A selenium-on-cadmium antisite defect (SeCd) in ordered Mg$_{0.75}$Cd$_{0.25}$Se [P$\bar{4}$3m] was studied in ML-r2SCAN+rVV10 with HSE06 band edges (remark: further charges may be stable), where its charge-state transition level (+1/0) referenced to the VBM equals 0.89 eV.
Within ML-DD-RSH-CAM, an interstitial hydrogen atom (H$_\text{i}$) in Rb$_2$ZnC$_4$N$_4$ [Imma] (remark: further charges may be stable) is found to have a charge-state transition level (0/-1) referenced to the VBM of 6.18 eV.
Within ML-r2SCAN+rVV10, amorphous As$_{12}$Ge$_{23}$Te$_{65}$ (remark: a learned potential made the glass) is found to have a mass per unit volume of 5.35 g/cm^3.
Ga$_3$Ta$_2$Pa$_3$Ge$_2$O$_{21}$ [P2$_1$] was studied in ML-r2SCAN meta-GGA, where its valence-band hole effective mass equals 3.9 m_e.